| formula | space group | functional | remark | result |
|---|---|---|---|---|
| Ti3SbP | Imma, orthorhombic | ML-r²SCAN | - | shear modulus 64 GPa |
| Fd-3m LaRu2(110) on Pnma SrZrO3(010) | - | ML-r2SCAN+rVV10 with HSE06 band edges | this method failed a lab check | electron barrier 1.32 eV |
| In4AuIr2 | R-3m, rhombohedral | ML-r²SCAN | - | bulk modulus 114 GPa |
| BeTlNaF4 | P21/m, monoclinic | ML-r2SCAN+rVV10 | - | formation energy -2.96 eV/atom |